Values estimated by a neural network for known or invented materials (not simulated directly).

Within ML-r2SCAN meta-GGA, La3AlIn5Ag7Au5 [#84] is found to have a G of 22 GPa. Within ML-r2SCAN+rVV10 with HSE06 band edges, K_Nd in KNdS2 [#166] (Δμ at the growth limit of lowest defect ΔHf) (remark: further charges may be stable) is found to have an E_form (EF at midgap) of 0.7 eV. ZnAl2Ge2O8 [#147] was studied in ML-r2SCAN meta-GGA, where its estimated E_gap equals 3.8 eV. amorphous SiO2/HfO2 with an oxide layer of 50% Ag and 50% Th was studied in ML-r2SCAN meta-GGA (remark: a learned potential made the glass; this method failed a lab check; the HfO2 is largely crystalline), where its ΔVt equals -0.76 V. Hf9Mo4Se [#194] was studied in ML-HSE06 hybrid DFT, where its estimated E_gap equals 0.0 eV. BaMg2Fe2O6 [#139] (at 300 kelvin) was studied in ML-r2SCAN+U, where its isotopically pure lattice thermal conductivity equals 5 W m-1 K-1. Li_Ca in tetragonal garnet CaGeO3 was studied in ML-r2SCAN with HSE06 band edges (remark: further charges may be stable), where its E(0/-) - E_VBM equals 1.5 eV. MgSnAs8 [#20] was studied in ML-r2SCAN+rVV10, where its ħω_p equals 1.5 eV.